# Output of a DFT surrogate for real and hypothetical materials (not first-principles results)

1. RhYO$_3$ (121) surface in Pnma: ML-DFT-r2SCAN valence band maximum below the vacuum level 5.13 eV
2. Ca2Nb2O7 in C2/m, (110) surface: ML-DFT-r2SCAN valence band maximum below the vacuum level 6.97 eV